Estimated by a model fitted to DFT

According to ML-HSE06, a nearest-neighbor pair of Li at a Zn site and Fe on the In site in crystalline InGaZnO4, with Ga and Zn ordered in rows has a complex binding energy with E_F at the valence band's top of 0.05 eV.
At the estimated HSE06 level, the first-neighbour pair formed by one Na atom in an interstitial position and substitutional Sc on the Al site in 2H-AlN shows a charge-neutral pair binding energy of 0.37 eV.
According to estimated HSE06, an O atom at an interstitial site beside P at a Ga site in β-Ga2O3 has a binding energy of the neutral pair of 3.21 eV.
According to ML-predicted HSE06, a N atom occupying an O site beside Lu substituting for Hf in monoclinic HfO2 (remark: shallow levels aren't counted) has a E(+4/+3) − E_VBM of 0.73 eV.